Estimates, from a fitted model

# ML-estimated thermal conductivity [W m⁻¹ K⁻¹]
BeGeP2: 56
La6Al3GeHoO17: 2.1
K2WS4: 1.3
Na2YDyF8 (I41/a): 3.5
Ba4DyEr3O10: 1.2
Tm6ScClO10: 3.5
Yb3TaS7: 1.0
Gd3TaO7: 1.2
V0.31Nb1.69SC (P63/mmc): 17
Y2SiS5: 2.0
Pb3Se4Cl: 0.56
CaBe2Sb2: 7.3
Ag3Na3S4Tl2: 0.52
Cr5Si0.1As0.9Ru2: 4.1
CdSeO4: 3.8
Cu3NbS2.74Se1.26: 2.9
Pr2CN2O2 (P-3m1): 4.4
LiAlS2: 10
AgSmSe2 (P-3m1): 0.9
Rb3NaLu2ScCl13: 0.8
ZrSnAu: 9
YbNb2Se4: 2.3
CaZn3Cl8: 1.1
Li0.7275Ba0.0225Au0.2AlTe2: 1.4
BaAg2SiSe4: 0.47
GaTe0.4Se0.6: 7.4
RbAgSe: 0.9
CsH3Br4: 0.78
K2CdTe2 (Ibam): 0.9
Cd0.02Zn0.98Te (F-43m): 8
Ca0.15Yb0.85: 2.3
EuZn4Ge2As4P2: 2.0